Estimated by a model fitted to DFT

Crystal & Functional & Work of separation [J/m²] \\
\hline
hexagonal Ru(10$\bar{1}$1)/trigonal Ag$_2$F(10$\bar{1}$0) stack & estimated r²SCAN+rVV10 & 2.22 \\